Machine-learning estimates, not calculations

trigonal PtTe2(0001)/W(100) [Pm-3n]
functional: surrogate r²SCAN+rVV10
work per unit area to separate the interface into two free surfaces: 2.5 J m⁻²

cubic Rb2Te(110)/orthorhombic LaYO3(100)
functional: surrogate r²SCAN+rVV10
work per unit area to separate the interface into two free surfaces: 0.8 J m⁻²

cubic Pd3Sn(110)/rhombohedral Ba3V2O8(01-12)
functional: surrogate r²SCAN+rVV10
remark: this method failed a lab check: work of separation
work per unit area to separate the interface into two free surfaces: 0.9 J m⁻²

HfO2(110) [Pca21]/monoclinic Cu2SiS3(010)
functional: surrogate r²SCAN+rVV10
work per unit area to separate the interface into two free surfaces: 1.7 J m⁻²

hexagonal NiSb(0001)/tetragonal SrS2(112)
functional: surrogate r²SCAN+rVV10
remark: this method failed a lab check: work of separation
work per unit area to separate the interface into two free surfaces: 1.7 J m⁻²

cubic BaS(100)/rhombohedral RbErO2(0001)
functional: surrogate r²SCAN+rVV10
work per unit area to separate the interface into two free surfaces: 0.2 J m⁻²

CoAl(110)/rock salt-structured SrO(001) interface
functional: surrogate r²SCAN+rVV10
remark: this method failed a lab check: a work of adhesion's change between two substrates
reversible work per unit area to separate the interface into two free surfaces: 0.9 J m⁻²

tetragonal LaCuOSe(102)/cubic LiZnP(110)
functional: surrogate r²SCAN+rVV10
work per unit area to separate the interface into two free surfaces: 0.9 J m⁻²

tetragonal Ta5Ge3(110)/cubic YNi2(110)
functional: surrogate r²SCAN+rVV10
work per unit area to separate the interface into two free surfaces: 4.3 J m⁻²

cubic Nb(110)/trigonal SnS2(0001)
functional: surrogate r²SCAN+rVV10
remark: this method failed a lab check: work of separation
work per unit area to separate the interface into two free surfaces: 3.5 J m⁻²

cubic NdS(100)/cubic Li(100)
functional: surrogate r²SCAN+rVV10
work per unit area to separate the interface into two free surfaces: 0.8 J m⁻²

cubic GaN(110)/monoclinic Ga2Se3(010)
functional: surrogate r²SCAN+rVV10
work per unit area to separate the interface into two free surfaces: 0.9 J m⁻²

tetragonal Hf3Si2(110)/rhombohedral PdCoO2(01-12)
functional: surrogate r²SCAN+rVV10
work per unit area to separate the interface into two free surfaces: 4 J m⁻²

Pm-3n V3Si(111) on I4/mmm TaNi2(110)
functional: surrogate r²SCAN+rVV10
work per unit area to separate the interface into two free surfaces: 4.3 J m⁻²

orthorhombic ScGe(010)/cubic GaAs(110)
functional: surrogate r²SCAN+rVV10
remark: this method failed a lab check: work of separation
work per unit area to separate the interface into two free surfaces: 1.4 J m⁻²

cubic FeNi3(110)/rhombohedral Al2O3(01-12)
functional: surrogate r²SCAN+rVV10
remark: this method failed a lab check: work of separation
work per unit area to separate the interface into two free surfaces: 1.7 J m⁻²